These calculated values have been blurred a little, so none is exact

Compound	Symmetry	System	Theory	Remark	Result
4H-CSi	P6<sub>3</sub>mc, #186	Mg<sub>Si</sub>–Sc<sub>Si</sub> complex	approximate HSE06	-	E<sub>bind</sub> for (Mg<sub>Si</sub>–Sc<sub>Si</sub>)<sup>2-</sup> from Mg<sub>Si</sub><sup>1-</sup> + Sc<sub>Si</sub><sup>1-</sup> (energy cost of separating the pair) -0.32 eV
diamond-cubic Ge	Fd-3m	C on Ge's site next to N on Ge's site	approximate HSE06	-	E<sub>bind</sub> for neutral pair from neutral constituents (energy cost of separating the pair) 0.37 eV
β-Ga<sub>2</sub>O<sub>3</sub>	C2/m, #12	Cl<sub>O</sub>–Zr<sub>Ga</sub> complex	approximate HSE06	-	E<sub>bind</sub> for neutral pair from neutral constituents (energy cost of separating the pair) -0.51 eV
alpha-Al<sub>2</sub>O<sub>3</sub>	-	N<sub>O</sub>–Si<sub>Al</sub> complex	approximate HSE06	N_O–Si_Al(+4) may not be converged; N_O(+4) may not be converged	E<sub>bind</sub> for Fermi energy at the valence band edge (energy cost of separating the pair) -1.58 eV
monoclinic HfO2	P21/c	Ti on Hf's site next to interstitial F	approximate HSE06	the host may rearrange around Ti_Hf–F_i(0); Ti_Hf–F_i can rearrange into a lower defect; the host may rearrange around F_i(0); F_i can rearrange into a lower defect	E<sub>bind</sub> for (Ti<sub>Hf</sub>–F<sub>i</sub>)<sup>0</sup> from Ti<sub>Hf</sub><sup>0</sup> + F<sub>i</sub><sup>0</sup> (energy cost of separating the pair) 0.09 eV
diamond (C)	-	Al<sub>C</sub>–N<sub>C</sub> complex	approximate HSE06	-	E<sub>bind</sub> for (Al<sub>C</sub>–N<sub>C</sub>)<sup>2-</sup> from Al<sub>C</sub><sup>1-</sup> + N<sub>C</sub><sup>1-</sup> (energy cost of separating the pair) 1.29 eV
monoclinic HfO<sub>4</sub>Zr	Pc, #7	Al<sub>Hf</sub>–Ga<sub>Hf</sub> complex, ordered mixed crystal	approximate HSE06	-	E<sub>bind</sub> for (Al<sub>Hf</sub>–Ga<sub>Hf</sub>)<sup>2-</sup> from Al<sub>Hf</sub><sup>1-</sup> + Ga<sub>Hf</sub><sup>1-</sup> (energy cost of separating the pair) -0.18 eV
GaN	-	As<sub>N</sub>–Li<sub>Ga</sub> complex	approximate HSE06	As_N–Li_Ga can rearrange into a lower defect	E<sub>bind</sub> for (As<sub>N</sub>–Li<sub>Ga</sub>)<sup>0</sup> from As<sub>N</sub><sup>0</sup> + Li<sub>Ga</sub><sup>0</sup> (energy cost of separating the pair) 2.3 eV
anatase (O<sub>2</sub>Ti)	-	Mg<sub>Ti</sub>–V<sub>O</sub> complex	approximate HSE06	-	E<sub>bind</sub> for Fermi energy at the conduction band edge (energy cost of separating the pair) 0.16 eV
beta-Si3N4	P63/m	O on N's site next to P on Si's site	approximate HSE06	the host may rearrange around O_N(-1)	E<sub>bind</sub> for (O<sub>N</sub>–P<sub>Si</sub>)<sup>2-</sup> from O<sub>N</sub><sup>1-</sup> + P<sub>Si</sub><sup>1-</sup> (energy cost of separating the pair) 1.96 eV
molybdenite (MoS<sub>2</sub>)	P6<sub>3</sub>/mmc, #194	W<sub>Mo</sub>–V<sub>S</sub> complex	approximate HSE06	-	E<sub>bind</sub> for (W<sub>Mo</sub>–V<sub>S</sub>)<sup>1-</sup> from W<sub>Mo</sub><sup>0</sup> + V<sub>S</sub><sup>1-</sup> (energy cost of separating the pair) -0.05 eV
tetragonal O<sub>3</sub>SrTi	-	Al<sub>Ti</sub>–V<sub>Sr</sub> complex	approximate HSE06	sensitive to the host's soft mode; the perfect host can distort, which the reference lacks; the host may rearrange around Al_Ti–v_Sr(0); the host may rearrange around v_Sr(0)	E<sub>bind</sub> for neutral pair from neutral constituents (energy cost of separating the pair) 0.65 eV
2H-Se<sub>2</sub>W	-	P<sub>Se</sub>–P<sub>Se</sub> complex	approximate HSE06	P_Se–P_Se(0) has its parts in two layers	E<sub>bind</sub> for neutral pair from neutral constituents (energy cost of separating the pair) 0.38 eV
monoclinic GaInO<sub>4</sub>Zn	P2/m, #10	Al<sub>Zn</sub>–O<sub>i</sub> complex, ordered mixed crystal	approximate HSE06	-	E<sub>bind</sub> for (Al<sub>Zn</sub>–O<sub>i</sub>)<sup>1-</sup> from Al<sub>Zn</sub><sup>1+</sup> + O<sub>i</sub><sup>2-</sup> (energy cost of separating the pair) 1.71 eV
Si	-	B<sub>Si</sub>–Bi<sub>Si</sub> complex	approximate HSE06	-	E<sub>bind</sub> for neutral pair from neutral constituents (energy cost of separating the pair) 1.57 eV
cubic Sc2O3	Ia-3	Si on Sc's site next to Si on Sc's site	approximate HSE06	-	E<sub>bind</sub> for (Si<sub>Sc</sub>–Si<sub>Sc</sub>)<sup>2-</sup> from Si<sub>Sc</sub><sup>1-</sup> + Si<sub>Sc</sub><sup>1-</sup> (energy cost of separating the pair) 0.73 eV
α-quartz SiO2	P3221	B on Si's site next to Ga on Si's site	approximate HSE06	-	E<sub>bind</sub> for (B<sub>Si</sub>–Ga<sub>Si</sub>)<sup>1-</sup> from B<sub>Si</sub><sup>0</sup> + Ga<sub>Si</sub><sup>1-</sup> (energy cost of separating the pair) 0.99 eV
OZn	-	Ga<sub>Zn</sub>–V<sub>Zn</sub> complex	approximate HSE06	-	E<sub>bind</sub> for (Ga<sub>Zn</sub>–V<sub>Zn</sub>)<sup>0</sup> from Ga<sub>Zn</sub><sup>1+</sup> + V<sub>Zn</sub><sup>1-</sup> (energy cost of separating the pair) 0.61 eV
zinc-blende SiGe	F-43m	P on Si's site next to Sb on Si's site, an ordered alloy	approximate HSE06	P_Si(+1) can rearrange into a lower defect	E<sub>bind</sub> for Fermi energy at mid-gap (energy cost of separating the pair) -0.04 eV
AsGa	-	O<sub>As</sub>–Se<sub>As</sub> complex	approximate HSE06	the host may rearrange around O_As–Se_As(0)	E<sub>bind</sub> for neutral pair from neutral constituents (energy cost of separating the pair) 1.33 eV
AlN	-	Hf<sub>Al</sub>–Li<sub>Al</sub> complex	approximate HSE06	-	E<sub>bind</sub> for (Hf<sub>Al</sub>–Li<sub>Al</sub>)<sup>0</sup> from Hf<sub>Al</sub><sup>1+</sup> + Li<sub>Al</sub><sup>1-</sup> (energy cost of separating the pair) 0.96 eV
cubic O<sub>3</sub>Y<sub>2</sub>	Ia-3, #206	Si<sub>Y</sub>–V<sub>Y</sub> complex	approximate HSE06	the host may rearrange around Si_Y–v_Y(0)	E<sub>bind</sub> for neutral pair from neutral constituents (energy cost of separating the pair) 4.6 eV
A-La<sub>2</sub>O<sub>3</sub>	-	Hf<sub>La</sub>–H<sub>i</sub> complex	approximate HSE06	-	E<sub>bind</sub> for (Hf<sub>La</sub>–H<sub>i</sub>)<sup>0</sup> from Hf<sub>La</sub><sup>1+</sup> + H<sub>i</sub><sup>1-</sup> (energy cost of separating the pair) 0.64 eV
rhombohedral AlLaO<sub>3</sub>	R-3c, #167	Si<sub>Al</sub>–V<sub>La</sub> complex	approximate HSE06	the host may rearrange around Si_Al–v_La(+2); a lower state of Si_Al–v_La(+2) may be missing	E<sub>bind</sub> for Fermi energy at the valence band edge (energy cost of separating the pair) -0.18 eV